Surrogate-model predictions

ML-HSE06 predicts that an interstitial vanadium atom neighboring tin incorporated on the molybdenum sublattice in 2H-molybdenum disulfide [P63/mmc] has a binding energy Eb for Sn_Mo′′ + vanadium_i•• → (Sn_Mo–vanadium_i)× (positive = bound) of 1.94 eV.

surrogate r2SCAN predicts that diffusing I interstitials in the -1 charge state in tetragonal ZrO2 has a migration barrier of 1.15 eV.

surrogate HSE06 gives the nearest-neighbour pair of Hf at a site normally held by Zn and substitutional Mo on the Zn site in wurtzite ZnO (remark: shallow levels aren't counted) a transition level above valence band (+3/+2) of 1.97 eV.

surrogate HSE06 predicts that Ta substituting C and migrating via a C vacancy, q = +1 in 4H-SiC has a migration energy of 5.39 eV.

ML-predicted HSE06 predicts that a single Ta atom replacing Hf with one Li atom in place of a host Hf atom as its nearest neighbour in monoclinic HfO2 [P21/c] has a binding energy (positive if they attract) (between neutral defects) of 3.85 eV.

estimated HSE06 gives the N_O substitutional defect immediately neighbouring substitutional Mn on the Ga site in monoclinic Ga2O3 (remark: shallow levels aren't counted) a +5/+3 level, VBM-referenced of 0.55 eV.

ML-r2SCAN gives interstitially diffusing Be, q = +2 in zinc-blende GaP a migration barrier of 0.79 eV.

surrogate r2SCAN predicts that P on the O site paired with a O vacancy with charge -1 in Al2O3 [C2/m] (θ-phase) has an activation energy for migration of 4.34 eV.

surrogate HSE06 gives a vacant oxygen site paired with an extra, interstitial iron atom in α-quartz SiO2 a binding energy (positive if they attract) (v_O(0) + Fe_i(-1) → v_O–Fe_i(-1)) of 1.2 eV.

surrogate HSE06 predicts that Ga substituting for In paired with W in place of one In atom in zinc-blende InP has a complex binding energy for total charge +2 of 0 eV.

surrogate HSE06 predicts that As on C's site next to Bi on C's site in C [Fd-3m] (remark: shallow levels aren't counted) has a location of ε(+1/0) above the valence band edge of 1.95 eV.

surrogate HSE06 predicts that Na replacing a Mg atom next to a Fe_i interstitial in MgO [Fm-3m] has a binding energy of the pair in charge state -1 of 0.21 eV.

ML-predicted HSE06 gives Al substituting for Ge paired with an extra, interstitial Cl atom in quartz-type GeO2 (remark: shallow levels aren't counted) a -1/-2 level, VBM-referenced of 4.46 eV.

surrogate HSE06 gives Mn substituting for Ga paired with Hf at a site normally held by Ga at nearest-neighbour distance in wurtzite GaN [P63mc] a binding energy evaluated at the valence band's top of -0.67 eV.

estimated HSE06 gives a complex of an extra Li atom between lattice sites and one Fe atom in place of a host Sc atom at nearest-neighbour separation in C-type Sc2O3 a binding energy (positive if they attract) (between neutral defects) of 2.94 eV.

ML-estimated HSE06 predicts that vacancy-mediated Si diffusion in Ge [Fd-3m] (diamond-cubic, on Ge's site, paired with a vacancy of Ge, charge 0) has an energy barrier for diffusion (excluding formation) of 1.13 eV.